Surrogate-model predictions (not calculations)

ML-r2SCAN meta-GGA run on MgAs2O6 [C2/c] finished: static εr = 6.9
ML-r²SCAN+rVV10 run on KNa2ErI6 [C2] finished: static εr = 6.14